Estimated by a model fitted to DFT

| crystal | symmetry | case | theory | result |
|---|---|---|---|---|
| corundum (Al2O3) | - | Cl_O-K_i complex | surrogate HSE06 | binding energy of the 0 complex 1.29 eV |
| bixbyite In2O3 | - | As-on-In substitution immediately neighbouring a vacancy left by a missing In atom | ML-HSE06 | charge-conserving binding energy for As_In(+2) + v_In(+1) → As_In–v_In(+3) 0.51 eV |
| GaSb | F-43m | interstitial S atom with charge 0, zinc-blende | estimated HSE06 | kinetic barrier to long-range diffusion 0.9 eV |
| 3C-CSi | - | pair made of the vanadium interstitial and a B dopant on a Si site | ML-estimated HSE06 | binding energy (positive if they attract) (B_Si(-1) + vanadium_i(+3) → B_Si–vanadium_i(+2)) 3.19 eV |